{"compound": "orthorhombic La₂Ti₄O₁₁", "space_group": "Ibca, No. 73", "method": "ML-r²SCAN", "hole mass [m_e]": 4.9}
{"compound": "monoclinic La₂₆Ag₂Sb₁₀H₉Cl₉O₁₆", "space_group": "C2/c, No. 15", "method": "ML-r2SCAN+rVV10", "hole mass [m_e]": 1.10}